Machine-learning estimates, not calculations

## orthorhombic BaAg2 (011) covered by cubic V3Si (100)
ML-r2SCAN+rVV10 results
ideal work of separation (W_sep): 1.89 J/m^2

## cubic BP (110) covered by cubic TiW (110) [bcc (110)]
ML-r2SCAN+rVV10 results
remark: this method failed a lab check: work of separation
ideal work of separation (W_sep): 4.52 J/m^2

## R-3m B6P(10-11) on P2/c LuTaO4(010)
ML-r2SCAN+rVV10 results
ideal work of separation (W_sep): 2 J/m^2

## hexagonal YSF (10-10) covered by cubic YPt3 (100)
ML-r2SCAN+rVV10 results
remark: this method failed a lab check: work of separation
ideal work of separation (W_sep): 1.54 J/m^2

## Rh(111) on ReO3(110) (rhenium trioxide structure)
ML-r2SCAN+rVV10 results
remark: this method has passed no lab check, and failed one on pairs that react
separation work: 0.88 J/m^2

## Mg (0001) in contact with SiC (110) (zinc blende type)
ML-r2SCAN+rVV10 results
remark: this method failed its lab check
separation work: 2.2 J/m^2

## tetragonal Rb2HgO2 (001) covered by cubic MgAg (100)
ML-r2SCAN+rVV10 results
remark: this method failed a lab check: work of separation
ideal work of separation (W_sep): 0.31 J/m^2

## CuPd (110) in contact with spinel-type MgGa2O4 (001)
ML-r2SCAN+rVV10 results
remark: this method failed a lab check: a work of adhesion's change between two substrates
separation work: 1.03 J/m^2

## tetragonal CdSnP2 (110) covered by hexagonal YSi2 (11-20)
ML-r2SCAN+rVV10 results
remark: this method failed a lab check: work of separation
ideal work of separation (W_sep): 0.93 J/m^2

## hexagonal Sc2O2S (0001) covered by monoclinic As2Te3 (001)
ML-r2SCAN+rVV10 results
ideal work of separation (W_sep): 0.28 J/m^2

## hexagonal MoS2 (0001) covered by face-centered cubic Ac (111)
ML-r2SCAN+rVV10 results
remark: this method failed a lab check: work of separation
ideal work of separation (W_sep): 1.36 J/m^2

## tetragonal Zr9S2 (001) covered by cubic YZn (100)
ML-r2SCAN+rVV10 results
ideal work of separation (W_sep): 3.17 J/m^2

## tetragonal Ba2ZnN2 (101) covered by orthorhombic CaAg (010)
ML-r2SCAN+rVV10 results
remark: this method failed a lab check: work of separation
ideal work of separation (W_sep): 0.99 J/m^2

## NaCl-type LiI (110) covered by cubic C (110)
ML-r2SCAN+rVV10 results
ideal work of separation (W_sep): 0.48 J/m^2

## Sb (0001) in contact with fluorite-type BaF2 (111)
ML-r2SCAN+rVV10 results
remark: this method failed a lab check: a work of adhesion's change between two substrates
separation work: 0.23 J/m^2

## rhombohedral RbHoSe2 (10-11) covered by tetragonal Hf2Si (101)
ML-r2SCAN+rVV10 results
remark: this method failed a lab check: work of separation
ideal work of separation (W_sep): 1.11 J/m^2